(112) CaAuGa<sub>2</sub> surface (Cmcm) by ML-DFT (r2SCAN) → work function φ 3.7 eV
(011) Ta<sub>2</sub>RhAu surface (Pmmm) by ML-DFT (r2SCAN) → work function φ 4.5 eV
erbium dihydride/germanium (111) by ML-DFT (r2SCAN) → specific interface energy γ<sub>i</sub> 0.4 J/m²
LiAlZrO<sub>4</sub> (Pc) by ML-DFT (r2SCAN) → shear modulus 78 GPa
melt-quenched amorphous B$_{2}$O$_{3}$-SiO$_{2}$-Al$_{2}$O$_{3}$ (molar ratio 39.8:43.8:16.4) by ML-r²SCAN with HSE06's shift (remark: a learned potential made the glass; this method failed a lab check) → estimated Tauc band gap 7.4 eV
In<sub>0.125</sub>Al<sub>0.5625</sub>Ga<sub>0.3125</sub>N/GaN heterojunction, pseudomorphic on GaN(10−10) by ML-HSE06 + spin-orbit coupling (remark: this method failed a lab check) → valence band offset E<sub>v</sub>(In<sub>0.125</sub>Al<sub>0.5625</sub>Ga<sub>0.3125</sub>N) − E<sub>v</sub>(GaN) -0.2 eV
interface between GdSi<sub>2</sub> and β-Ga<sub>2</sub>O<sub>3</sub>(001) by ML-DFT (r2SCAN) → specific interface energy γ<sub>i</sub> -2.0 J/m²
β-Al<sub>1.25</sub>In<sub>0.5</sub>Ga<sub>0.25</sub>O<sub>3</sub>/β-(In<sub>x</sub>Ga<sub>1−x</sub>)<sub>2</sub>O<sub>3</sub> (x = 0.125) heterojunction, pseudomorphic on β-Al<sub>0.75</sub>Ga<sub>1.25</sub>O<sub>3</sub>(−201) by an ML model of a dielectric-dependent hybrid + spin-orbit coupling (remark: this method failed a lab check) → conduction band offset E<sub>c</sub>(β-In<sub>0.25</sub>Ga<sub>1.75</sub>O<sub>3</sub>) − E<sub>c</sub>(β-Al<sub>1.25</sub>In<sub>0.5</sub>Ga<sub>0.25</sub>O<sub>3</sub>) -0.6 eV
amorphous SiO<sub>2</sub>/HfO<sub>2</sub> gate stack with 75% Ba–25% Cs oxide dipole layer by ML-DFT (r2SCAN) (remark: a learned potential made the glass; this method failed a lab check; the HfO2 is largely crystalline) → gate threshold voltage shift -1.57 V
ScRh<sub>3</sub>(100)/CdZnTe<sub>2</sub>(100) [zincblende (110)] stack by ML-r²SCAN+rVV10 (remark: this method failed a lab check) → work of separation 2.3 J/m²
a-HfO<sub>2</sub>/Ba<sub>3</sub>Ag interface, interfacial oxygen 4.5 nm⁻² by ML-DFT (r2SCAN) (remark: a learned potential made the glass; this method failed a lab check) → effective work function (EWF) 3.4 eV
film of Ag(001) on NaCl(110) by ML-r²SCAN+rVV10 (remark: this method failed a lab check) → work of separation 0.5 J/m²